rhombohedral GeC [R3m], C vacancy (VC), at the allowed chemical potentials that minimize its formation energy by ML-r2SCAN with HSE06 band edges (remark: further charges may be stable) → E_f(q = +2, EF = E_VBM) 1.1 eV
orthorhombic La2PtC4 [Ibam] by ML-r2SCAN → best-axis ρλ 31 ×10⁻¹⁶ Ω m²
rhombohedral RbPrS2 [R-3m] by ML-r2SCAN+rVV10 → E_ZPE 28 meV per atom
monoclinic O8H16Cl2Pd2Se [C2/c] by ML-r2SCAN+rVV10 shifted to the HSE06 gap → long-wavelength limit of the optical refractive index n∞ 1.8
tetragonal CaDy2ZnSnO7 [I4mm] by ML-r2SCAN → energy difference between the first and second conduction bands 1.6 eV
tetragonal NiAu8 [I4/mmm] by ML-r2SCAN → degree of transport spin polarisation 21 %
interface between TiB2 and GaP(110) by ML-r2SCAN with HSE06 band edges (remark: this method failed a lab check) → p-type Schottky barrier 1.2 eV
MoCoRu2N [P4/mmm] by ML-r2SCAN → degree of transport spin polarisation -14 %
amorphous Co79Zr21 oxide by ML-r2SCAN+rVV10 (remark: a learned potential made the glass) → average cation coordination number 5.1
Ba4GaBi4 [P42/nmc] by ML-r2SCAN+rVV10 → cohesion energy calculated with SO coupling 3.2 eV per atom
Ni3Zn [R-3m] by ML-r2SCAN → degree of transport spin polarisation 42 %
orthorhombic La2Mg3Mn2Be10N12 [Imm2] by ML-r2SCAN + SOC → spin splitting of the conduction band 0 meV
cubic Ti8CN7 [Fm-3m] by ML-r2SCAN → fraction of daylight transmitted by a 10-nm-thick film 71 %
La4GeSeTe2 [P2/m] by ML-r2SCAN+rVV10 → shear sound velocity 2.3 km s⁻¹
hexagonal TlZr4N3 [P63/mmc] by ML-r2SCAN → Debye characteristic temperature from the first moment of the phonon spectrum 543 K
monoclinic La2Ta9GaN18 [Cm] by ML-r2SCAN → universal elastic anisotropy (AU) 0.5